Machine-learning estimates, not calculations

Compound  Method  Remark  Work of separation W_sep [J m⁻²]
pyrochlore Ca2Ta2O7 (100)/tetragonal ZrO2 (001)  ML-estimated r2SCAN+rVV10  -  1.6
fcc Ag (110)/monoclinic BiSe2 (100)  ML-estimated r2SCAN+rVV10  this method failed a lab check: work of separation  1.2
I4/mmm La2BiO2(103) on R-3m RbTmS2(10-14)  ML-estimated r2SCAN+rVV10  this method failed a lab check: work of separation  1.2
cubic SrS (100)/tetragonal TlInTe2 (110)  ML-estimated r2SCAN+rVV10  -  0.4